Estimated by a model fitted to DFT

| formula | space group | system | functional | result |
|---|---|---|---|---|
| InGaZnO4 | P2/m | Cd on In's site next to Zn on Ga's site, an ordered alloy | ML-HSE | pairing energy ((Cd_In-Zn_Ga)⁺ formed from Cd_In⁺ + Zn_Ga⁰, positive means attraction) 0.22 eV |
| 4H-SiC | No. 186 | C interstitial next to substitutional As on the C site | estimated HSE | pairing energy ((As_C-Cᵢ)⁺ formed from As_C⁺ + Cᵢ⁰, positive means attraction) 0.08 eV |
| diamond cubic Si | - | O in an interstitial position next to a Sc substitutional | estimated HSE | pairing energy ((Sc_Si-Oᵢ)⁻ formed from Sc_Si⁻ + Oᵢ⁰, positive means attraction) 0.32 eV |
| wurtzite AlN | No. 186 | substitutional Sn on the Al site next to substitutional Li on the Al site | ML-HSE | pairing energy (Fermi level in the middle of the gap, positive means attraction) 1.21 eV |
| zircon-type HfSiO₄ | - | F in an interstitial position next to antisite Si on the Hf sublattice | surrogate HSE | pairing energy (neutral pair from neutral constituents, positive means attraction) 0.97 eV |
| c-BN | - | Li in an interstitial position next to a B vacancy defect | surrogate HSE | pairing energy (Fermi level at the valence band maximum, positive means attraction) 1.72 eV |
| alpha-Al₂O₃ | - | substitutional Mo on the Al site next to substitutional Fe on the Al site | estimated HSE | pairing energy ((Fe_Al-Mo_Al)²⁻ formed from Fe_Al⁻ + Mo_Al⁻, positive means attraction) 0.19 eV |
| monoclinic HfO₂ | - | Li in an interstitial position next to substitutional Nb on the Hf site | surrogate HSE | pairing energy (Fermi level in the middle of the gap, positive means attraction) -0.09 eV |
| beta-Si₃N₄ | No. 176 | O in an interstitial position next to substitutional Zn on the Si site | surrogate HSE | pairing energy (Fermi level at the conduction band minimum, positive means attraction) -1.38 eV |
| HfZrO4 | Pc | Ca on Hf's site next to F on O's site, an ordered alloy | ML-HSE | pairing energy ((Ca_Hf-F_O)⁻ formed from Ca_Hf²⁻ + F_O⁺, positive means attraction) 0.76 eV |
| alpha-quartz GeO2 | P3121 | interstitial Cr next to interstitial vanadium (V, which isn't a vacancy) | estimated HSE | pairing energy ((Crᵢ-vanadiumᵢ)²⁺ formed from Crᵢ⁺ + vanadiumᵢ⁺, positive means attraction) 0.07 eV |
| wurtzite GaN | P63mc | Cd on Ga's site next to Y on Ga's site | ML-predicted HSE | pairing energy (Fermi level at the conduction band minimum, positive means attraction) 0.01 eV |